crystal  space group  method  surface energy σ [J/m^2]
aluminium orthovanadate (111) surface  C2/m, No. 12  ML-r2SCAN  0.80